Surrogate-model predictions

- orthorhombic Mo2C(010)/α-B6O(0001): estimated r²SCAN+rVV10 (remark: this method failed a lab check: work of separation) work of separation 4.57 J/m²
- hexagonal Co(10-10)/antifluorite Rh2P(111): estimated r²SCAN+rVV10 work of separation 2.83 J/m²
- P42/nmc Nb4O5(101) on I4/mcm Hf2Ge(101): estimated r²SCAN+rVV10 work of separation 3.24 J/m²
- orthorhombic YGe(010)/cubic SrCl2(110): estimated r²SCAN+rVV10 (remark: this method failed a lab check: work of separation) work of separation 0.64 J/m²
- trigonal CaCd2P2(0001)/hexagonal BN(0001): estimated r²SCAN+rVV10 work of separation 0.36 J/m²
- cubic RhSi(110)/orthorhombic ScGe(010): estimated r²SCAN+rVV10 work of separation 2.24 J/m²
- hexagonal HfB2(10-11)/hexagonal Ti2InN(0001): estimated r²SCAN+rVV10 work of separation 4.35 J/m²
- rhombohedral Bi(0001)/rhombohedral NaTmS2(10-14): estimated r²SCAN+rVV10 (remark: this method failed a lab check: work of separation) work of separation 0.36 J/m²
- rock salt-structured KCl(001) covered by W(110): estimated r²SCAN+rVV10 (remark: this method failed a lab check: a work of adhesion's change between two substrates) work of separation 0.45 J/m²
- A15 Nb3Au(100)/cubic SrO(100): estimated r²SCAN+rVV10 (remark: this method failed a lab check: work of separation) work of separation 1.9 J/m²
- P63/mmc C(0001) on Fm-3m TbTe(100): estimated r²SCAN+rVV10 work of separation 0.17 J/m²
- Fm-3m Ir(100) on Im-3m Na(110): estimated r²SCAN+rVV10 work of separation 1.98 J/m²
- hexagonal Pt2Ge(10-10)/A15 Cr3Si(100): estimated r²SCAN+rVV10 work of separation 4.27 J/m²
- cubic MgPd(100)/B2 VTc(111): estimated r²SCAN+rVV10 work of separation 3.83 J/m²
- Pnma Ir2Si(001) on Fm-3m Co(111): estimated r²SCAN+rVV10 work of separation 3.76 J/m²
- rhombohedral Sb2TeSe2(0001)/trigonal CaMg2Bi2(0001): estimated r²SCAN+rVV10 work of separation 0.39 J/m²
- Im-3m Li(100) on Pm-3m Pd3Sn(100): estimated r²SCAN+rVV10 work of separation 2.85 J/m²
- trigonal Co2AlSi2(11-20)/orthorhombic BiInO3(100): estimated r²SCAN+rVV10 (remark: this method failed a lab check: work of separation) work of separation 1.72 J/m²
- A15 Nb3Au(100)/orthorhombic NbB(010): estimated r²SCAN+rVV10 work of separation 4.76 J/m²
- CoAl(110) on ZnO(10−10) (wurtzite structure): estimated r²SCAN+rVV10 (remark: this method failed a lab check: a work of adhesion's change between two substrates) work of separation 1.64 J/m²
- hexagonal Re(0001)/hexagonal LaGa2(0001): estimated r²SCAN+rVV10 work of separation 3.69 J/m²
- hexagonal SrAg5(11-21)/rhombohedral PdCoO2(0001): estimated r²SCAN+rVV10 work of separation 2.98 J/m²
- cubic NiMnSb(100)/orthorhombic Ag3PS4(100): estimated r²SCAN+rVV10 (remark: this method failed a lab check: work of separation) work of separation 1.75 J/m²
- cubic Ba3SnO(110)/cubic Bi2Sn2O7(110): estimated r²SCAN+rVV10 (remark: this method failed a lab check: work of separation) work of separation 1.2 J/m²